ML estimates:

ZrTcTePO<sub>10</sub> (P4/n)
functional: ML-r²SCAN
rigidity modulus: 36 GPa

junction between Ge<sub>0.1875</sub>Si<sub>0.8125</sub> and Ge on a (110) GaAs substrate
functional: ML-HSE06 with spin–orbit coupling
remark: this method failed a lab check
E<sub>c</sub>(second layer) - E<sub>c</sub>(first layer): 0.4 eV

PbTiO<sub>3</sub>(110) [Pm-3m] covered by KPrO<sub>2</sub>(0001) [R-3m], lattice match 2
functional: ML-r²SCAN+rVV10 with HSE06 band edges
remark: 4f levels left out
E<sub>v</sub>(film) - E<sub>v</sub>(substrate): 1.5 eV

Pt<sub>3</sub>Sn(111) on Zr-ended SrZrO<sub>3</sub>(101) (orthorhombic perovskite structure)
functional: ML-r²SCAN+rVV10 with HSE06 band edges
n-type Schottky barrier height: 2.6 eV

Mn<sub>3</sub>Al<sub>2</sub>V<sub>10</sub>B<sub>2</sub>Se<sub>3</sub>O<sub>31</sub> (P-1), T = 300 K
functional: ML-r²SCAN+U
isotope-pure lattice thermal conductivity (LTC): 5 W m⁻¹ K⁻¹

NiPt<sub>8</sub>Au<sub>2</sub> (C2/m)
functional: ML-r²SCAN, from the Fermi surface
average unscreened plasma frequency: 4.0 eV

junction between Y<sub>0.5</sub>La<sub>0.5</sub>InO<sub>3</sub> and KNb<sub>0.75</sub>Ta<sub>0.25</sub>O<sub>3</sub> on a (001) Ba<sub>0.5</sub>Ca<sub>0.5</sub>Hf<sub>0.75</sub>Ge<sub>0.25</sub>O<sub>3</sub> substrate
functional: an ML model of a dielectric-dependent hybrid with spin–orbit coupling
remark: this method failed a lab check
E<sub>v</sub>(first layer) - E<sub>v</sub>(second layer): -0.1 eV

Mg6ZnCdSeS7 (P-4m2)
functional: ML-r²SCAN
high-frequency dielectric constant ε<sub>∞</sub> (r2SCAN): 4.2

BaTiO<sub>3</sub>(11-20) [R3m] contacted by PtCoO<sub>2</sub>(11-20) [R-3m]
functional: ML-r²SCAN+rVV10 with HSE06 band edges
remark: this method failed a lab check
n-type Schottky barrier height: 0.7 eV

CsHgF<sub>3</sub>(100) [Pm-3m] covered by Ca<sub>3</sub>BiN(110) [Pm-3m]
functional: ML-r²SCAN+rVV10 with HSE06 band edges
E<sub>v</sub>(film) - E<sub>v</sub>(substrate): 2.6 eV

(11-20) MgAuAs surface (P6<sub>3</sub>mc)
functional: ML-r²SCAN
work function Φ: 4.3 eV

YNi<sub>3</sub>AuB (P6/mmm)
functional: ML-r²SCAN
estimated E<sub>g</sub>: 0.0 eV

Sm2OSeF2 (P63/m)
functional: ML-r²SCAN
electronic part of the relative permittivity (ε<sub>el</sub>): 4.5

Ba<sub>2</sub>Zn<sub>2</sub>P<sub>2</sub>O (P6<sub>3</sub>/mmc), neutral O vacancy, O-rich limit
functional: ML-r²SCAN
defect formation enthalpy ΔH<sub>f</sub>: 4.9 eV

intermetallic Nb₄InGaAl₂ (P6̄m2, No. 187)
functional: ML-r²SCAN
E<sub>f</sub>: -0.2 eV per atom

melt-quenched amorphous As-S-Si-Te (27 at.% S, 22 at.% Si and 4 at.% Te, balance As)
functional: ML-r²SCAN+D3
remark: a learned potential made the glass
energy of formation per atom: -0.2 eV per atom

K in hcp Co at 650 K
functional: ML-r²SCAN
free energy of grain boundary segregation: -1.7 eV

a-SiO<sub>2</sub>/(Y,Dy)O<sub>x</sub>/a-HfO<sub>2</sub> (Y:Dy = 75:25 in the interlayer)
functional: ML-r²SCAN
remark: a learned potential made the glass; this method failed a lab check; the HfO2 is largely crystalline
threshold-voltage change (ΔV<sub>TH</sub>): -0.39 V

Sc<sub>4</sub>Ga<sub>2</sub>Fe<sub>5</sub>Co<sub>4</sub>W (P1)
functional: ML-r²SCAN
E<sub>f</sub>: -0.2 eV per atom

TaON(100) [P2<sub>1</sub>/c] contacted by HfIr<sub>3</sub>(110) [Pm-3m]
functional: ML-r²SCAN+rVV10 with HSE06 band edges
remark: this method failed a lab check
n-type Schottky barrier height: 0.5 eV

Nd3Mg2Sb3O14 (R-3m)
functional: ML-r²SCAN
remark: 4f levels left out
estimated E<sub>g</sub>: 3.6 eV

melt-quenched amorphous YSiTiON (31.7 at.% Y, 7.9 at.% Si, 2.1 at.% Ti, 39.6 at.% O and 18.6 at.% N)
functional: ML-r²SCAN
remark: a learned potential made the glass
energy of formation per atom: -2.9 eV per atom

(101) ScBrO<sub>4</sub> surface (P2<sub>1</sub>)
functional: ML-r²SCAN+rVV10
ionization potential (IP): 7.4 eV

Ac<sub>2</sub>Dy<sub>3</sub>Te<sub>7</sub> (R-3m)
functional: ML-r²SCAN
remark: 4f levels left out
estimated E<sub>g</sub>: 0.0 eV

Lu<sub>3</sub>C<sub>2</sub> (C2/m), (C_Lu + Lu_C) defect complex, charge: 0
functional: ML-r²SCAN
antisite pair formation energy (nearby sites): 9.4 eV

K<sub>4</sub>Rb<sub>8</sub>In<sub>3</sub>Sb<sub>3</sub>Cl<sub>36</sub> (R-3)
functional: ML-r²SCAN+rVV10
m<sub>e</sub>*: 1.6 m0

RbVPS<sub>5</sub> (P-1)
functional: ML-r²SCAN+rVV10
estimated E<sub>g</sub>: 0.7 eV

P21/m PbTi3O7(100) on P21/m HfSe3(101)
functional: ML-r²SCAN+rVV10 with HSE06 band edges
E<sub>v</sub>(film) - E<sub>v</sub>(substrate): -1.3 eV

NdMg<sub>2</sub>(111) [Fd-3m] on Nb<sub>3</sub>Se<sub>4</sub>(10-10) [P6<sub>3</sub>/m]
functional: ML-r²SCAN+rVV10
remark: this method failed a lab check
work of separation W<sub>sep</sub>: 1.8 J/m^2

Rb<sub>2</sub>K<sub>2</sub>ZrTe<sub>4</sub> (Pnma)
functional: ML-r²SCAN+rVV10
estimated E<sub>g</sub>: 2.3 eV

NaScTiO<sub>4</sub> (P4/nmm)
functional: ML-r²SCAN+U
estimated E<sub>g</sub>: 3.0 eV

LiNb2O5 (Cmcm), (021) surface
functional: ML-r²SCAN
work function Φ: 3.1 eV